Rough figures, taken from calculations and perturbed at random

formula & space group & system & theory & remark & result \\
\hline
Al2O3 & C2/m & S migration by the interstitial mechanism, θ-phase, charge -2 & approximate r2SCAN & - & migration barrier (along [0 1 0]) 1.45 eV \\
SiC & F-43m & interstitial Ar diffusion, 3C, charge 0 & approximate r2SCAN & - & rate-limiting migration barrier (in all three dimensions) 1.63 eV \\
C & - & Cl in interstitial configuration [-1], diamond-cubic & approximate r2SCAN & The program warned of excitonic_instability at the lowest form or on the highest hop, so an electronic state may not be the lowest; At the highest saddle the closed shell isn't the lowest electronic state; If the spin changes on the way, to 2 unpaired electrons, the barrier in r2SCAN could be as low as 2.56 eV; If the spin changes on the way, to 2 unpaired electrons, the barrier in HSE06 could be as low as 2.89 eV & diffusion barrier (in all three dimensions) 3.21 eV \\
monoclinic HfO2 & - & Be_i in charge state +2 & approximate HSE06 & - & long-range migration barrier (along [0 0 1]) 0.57 eV \\